compound; space group; case; method; migration barrier [eV]
Ga3Mo5; #140; molybdenum vacancy (v_Mo) diffusion, path: the easiest; ML-r2SCAN on a learned potential's paths; 1.68